Machine-learning estimates, not calculations

Ba3SnO (110)/LaMg3 (100) junction by ML-predicted r2SCAN+rVV10 → work per unit area to separate the interface into two free surfaces 0.9 J/m^2
P42/mnm MoO2(001) on I4/m Nb5Se4(100) by ML-predicted r2SCAN+rVV10 → work per unit area to separate the interface into two free surfaces 0.8 J/m^2
Pm-3n W(100) on C2/m TaSb2(001) by ML-predicted r2SCAN+rVV10 → work per unit area to separate the interface into two free surfaces 4.3 J/m^2
P4/mmm FePt(001) on Pnnm FeAs2(101) by ML-predicted r2SCAN+rVV10 (remark: this method failed a lab check: work of separation) → work per unit area to separate the interface into two free surfaces 3.3 J/m^2
NdHg (110)/Na2Se (111) junction by ML-predicted r2SCAN+rVV10 (remark: this method failed a lab check: work of separation) → work per unit area to separate the interface into two free surfaces 0.5 J/m^2
Ag (100)/Rh2P (111) junction by ML-predicted r2SCAN+rVV10 → work per unit area to separate the interface into two free surfaces 2.2 J/m^2
V2AlC (0001)/Si2N2O (110) junction by ML-predicted r2SCAN+rVV10 (remark: this method failed a lab check: work of separation) → work per unit area to separate the interface into two free surfaces 2.9 J/m^2
Ti5Si3 (0001)/Zr (10-11) junction by ML-predicted r2SCAN+rVV10 → work per unit area to separate the interface into two free surfaces 3.5 J/m^2
P-3m1 MgAl2C2(10-11) on P63mc ZnO(10-10) by ML-predicted r2SCAN+rVV10 → work per unit area to separate the interface into two free surfaces 1.8 J/m^2
Ag2F (10-10)/KAuO2 (010) junction by ML-predicted r2SCAN+rVV10 (remark: this method failed a lab check: work of separation) → work per unit area to separate the interface into two free surfaces 0.6 J/m^2
SrO (100)/ZnIn2Se4 (001) junction by ML-predicted r2SCAN+rVV10 → work per unit area to separate the interface into two free surfaces 0.8 J/m^2
Cu3Au (111)–CoSi2 (111) interface by ML-predicted r2SCAN+rVV10 (remark: this method has passed no lab check, and failed one on pairs that react) → reversible work per unit area to separate the interface into two free surfaces 2.8 J/m^2
monoclinic Al2O3 (100)/BaCu2O2 (001) junction by ML-predicted r2SCAN+rVV10 → work per unit area to separate the interface into two free surfaces 0.9 J/m^2
Mo2N (100)/MgAg (110) junction by ML-predicted r2SCAN+rVV10 → work per unit area to separate the interface into two free surfaces 2.3 J/m^2
hexagonal NbN (10-11)/Re (10-10) junction by ML-predicted r2SCAN+rVV10 → work per unit area to separate the interface into two free surfaces 4.6 J/m^2
NiGe (001)/TiO2 (112) (I4_1/amd) junction by ML-predicted r2SCAN+rVV10 (remark: this method failed a lab check: work of separation) → work per unit area to separate the interface into two free surfaces 0.7 J/m^2
Zn2SnO4 (001) [spinel (100)]/Ba3P4 (110) junction by ML-predicted r2SCAN+rVV10 → work per unit area to separate the interface into two free surfaces 1.4 J/m^2
Fm-3m ThGe(100) on Immm Ti3B4(001) by ML-predicted r2SCAN+rVV10 → work per unit area to separate the interface into two free surfaces 2.1 J/m^2
YB6 (111)/V (100) junction by ML-predicted r2SCAN+rVV10 → work per unit area to separate the interface into two free surfaces 3.5 J/m^2
Ag3Sn (001)/LaNbO4 (010) junction by ML-predicted r2SCAN+rVV10 (remark: this method failed a lab check: work of separation) → work per unit area to separate the interface into two free surfaces 0.5 J/m^2
hexagonal MoS2 (0001)/KNdTe2 (0001) junction by ML-predicted r2SCAN+rVV10 → work per unit area to separate the interface into two free surfaces 0.3 J/m^2
Co2Si (100)/GeSe (100) junction by ML-predicted r2SCAN+rVV10 (remark: this method failed a lab check: work of separation) → work per unit area to separate the interface into two free surfaces 2.6 J/m^2
Ca (100)/ZrSiO4 (110) junction by ML-predicted r2SCAN+rVV10 (remark: this method failed a lab check: work of separation) → work per unit area to separate the interface into two free surfaces 1.2 J/m^2
I4/mmm Sr4P2O(101) on Fm-3m MgO(100) by ML-predicted r2SCAN+rVV10 → work per unit area to separate the interface into two free surfaces 0.5 J/m^2
I-4 Ni3P(101) on Fm-3m Na2Te(111) by ML-predicted r2SCAN+rVV10 (remark: this method failed a lab check: work of separation) → work per unit area to separate the interface into two free surfaces 0.9 J/m^2
TiB (001)/α-W (100) junction by ML-predicted r2SCAN+rVV10 → work per unit area to separate the interface into two free surfaces 7.3 J/m^2
V2AlC (0001)/CoSi (111) junction by ML-predicted r2SCAN+rVV10 → work per unit area to separate the interface into two free surfaces 4.9 J/m^2
Im-3m Mo(110) on F-43m BeSe(100) by ML-predicted r2SCAN+rVV10 (remark: this method failed a lab check: work of separation) → work per unit area to separate the interface into two free surfaces 1.8 J/m^2
Ta (100)/Nb3S4 (10-10) junction by ML-predicted r2SCAN+rVV10 → work per unit area to separate the interface into two free surfaces 3 J/m^2
Ti (0001)–V-terminated V3Si (001) interface by ML-predicted r2SCAN+rVV10 (remark: this method has passed no lab check, and failed one on pairs that react) → reversible work per unit area to separate the interface into two free surfaces 4.4 J/m^2
P-421c Pd4S(001) on Cmc21 Bi2SiO5(110) by ML-predicted r2SCAN+rVV10 (remark: this method failed a lab check: work of separation) → work per unit area to separate the interface into two free surfaces 1.3 J/m^2
AlAs (110)/AgIn5Se8 (001) junction by ML-predicted r2SCAN+rVV10 → work per unit area to separate the interface into two free surfaces 0.3 J/m^2